Estimated by a model fitted to DFT

1. polar orthorhombic HfO2 in Pca21, one Ag atom in place of a host Hf atom next to Zr on the Hf sublattice: surrogate HSE06 (remark: shallow levels aren't counted) (-1/-2) level measured from the valence band maximum 1.61 eV